Surrogate-model predictions

## quartz (SiO2) [P3221], nearest-neighbour configuration of the Cu interstitial and the Cu_i defect
surrogate HSE06 results
remark: shallow levels aren't counted
0/-2 level relative to the VBM: 7.12 eV

## monoclinic ZrO2 [P21/c], complex of a F_i interstitial and a Fe_i interstitial
ML-estimated HSE06 results
defect-pair binding energy for F_i(0) + Fe_i(+3) → F_i–Fe_i(+3): 0.36 eV

## wurtzite AlN [P63mc], Sb occupying one Al site with Cr at an interstitial site as its nearest neighbour
ML-predicted HSE06 results
remark: shallow levels aren't counted
E(0/-1) − E_VBM: 5.03 eV

## CaF2 [Fm-3m], Te_F bound to a nearest-neighbour F vacancy in the 0 charge state, fluorite-type
surrogate HSE06 results
diffusion barrier: 2.41 eV

## β-Si3N4 [P63/m], substitutional Mg on the Si site adjacent to the Zr_Si substitutional defect
estimated HSE06 results
remark: shallow levels aren't counted
0/-1 charge-state transition energy above the VBM: 0.92 eV

## theta-Al2O3, Ga-on-Al substitution adjacent to one C atom in place of a host O atom
ML-predicted HSE06 results
binding energy (attraction positive) for C_O(-1) + Ga_Al(0) → C_O–Ga_Al(-1): 0.39 eV

## zinc-blende GaAs [F-43m], nearest-neighbour pair of a single F atom replacing As and Li occupying one Ga site
surrogate HSE06 results
reaction energy gain for F_As(0) + Li_Ga(-2) → F_As–Li_Ga(-2): 1.33 eV

## zinc-blende SiGe, B on Ge's site next to O on Ge's site, an ordered alloy
ML-HSE06 results
binding energy evaluated at the conduction band's bottom: 0.05 eV

## bulk 2H-MoS2, 0 state of interstitial Te
ML-predicted HSE06 results
migration barrier: 0.94 eV

## rhombohedral LaAlO3, one Si atom in place of a host Al atom paired with an interstitial Cr atom at nearest-neighbour distance
estimated HSE06 results
binding energy (positive if they attract) (between neutral defects): 0.64 eV

## monoclinic HfO2, B_Hf-Mo_Hf pair
surrogate HSE06 results
remark: shallow levels aren't counted
E(0/-1) − E_VBM: 3.6 eV

## germanium, Bi substituting for Ge and one Be atom in an interstitial position on neighbouring sites
ML-estimated HSE06 results
binding energy (positive if they attract) (Bi_Ge(+1) + Be_i(0) → Bi_Ge–Be_i(+1)): 0.44 eV

## Sc2O3 [Ia-3], +4 state of Sn on interstitial sites, bixbyite
estimated r2SCAN results
migration barrier: 2.15 eV

## wurtzite GaN [P63mc], Cd_Ga-Nb_Ga complex
estimated HSE06 results
binding energy of the pair in charge state 0: 0.7 eV

## Ti, substitutional F on the Ti sublattice diffusing with a Ti vacancy, hcp
ML-predicted r2SCAN results
activation energy for migration: 1.13 eV

## rutile TiO2, Al on Ti's site next to Mn on Ti's site
estimated HSE06 results
binding energy (positive if they attract) (Al_Ti(-1) + Mn_Ti(-1) → Al_Ti–Mn_Ti(-2)): -0.02 eV